Properties predicted by machine learning for known or invented materials.

## YIrRhGe2 (space group C222)
ML-r²SCAN results
elastic constant (C11): 236 GPa